Estimates from a network trained on simulations for materials that may not exist

With ML-r2SCAN, we obtain for hexagonal CaAlAsO (space group P63mc) a birefringence of 0.39. Calculations on trigonal Ti2InAg4O2F11 (space group P-31m) with ML-r2SCANh, of the electrons alone, at long wavelengths yield a birefringence of 0.07. Calculations on Ba5CaO6 (space group C2/m) with ML-HSE06 yield a birefringence of 0.00. Calculations on triclinic ordered LaSbSe1.5S1.5 (space group P-1) with ML-r2SCAN and r2SCAN+rVV10 yield a birefringence of 0.38.